Estimates, from a fitted model

Columns: ML-estimated band gap energy [electron-volts]; ML-estimated static dielectric constant; ML-estimated high-frequency dielectric constant; ML-estimated thermal conductivity [W/(m K)]; ML-estimated Debye temperature Θ_D [K]
Ge₀.₀₁Zn₀.₉₉Te is 2.22 10.2 7.4 11 220
La6Ge4S17 is 2.72 14.6 6.2 1.3 280
MoS₀.₉₄Se₀.₀₆O₆ is 2.87 11.3 3.66 3.9 360
Na4GeS4 is 3.31 8.5 3.75 1.4 280
LiMg₀.₉₉Zn₀.₀₁Bi is 0.38 15.7 10.6 4.7 250
BaCeBr₄ is 2.74 9.3 3.46 0.74 160
Fe₀.₈Al₁.₂O₃ is 2.49 13.4 3.93 9 730
Al0.95In0.05Bi2Se2BrCl4 [P-1] is 1.67 17.4 5.4 0.57 160
Cd₀.₉Ba₀.₁Ga₂S₄ is 3.45 9.2 5.2 1.9 280
Mg₀.₃Mn₀.₇GeN₂ is 2.70 11.3 5.2 8 560
Tl0.7Bi3.3Pb7Se13 is 0.32 180 20.3 0.61 160
SnH₅CI₂.₆Br₀.₄N₂ is 1.66 7.2 4.00 1.1 150
Mo0.12W0.88S2 is 2.09 11.4 11.3 90 260
K4EuBr6 is 3.53 5.6 2.55 0.9 160
CaZn₀.₅Mg₁.₅Sb₂ [P3̄m1, no. 164] is 0.94 17.4 10.2 2.4 270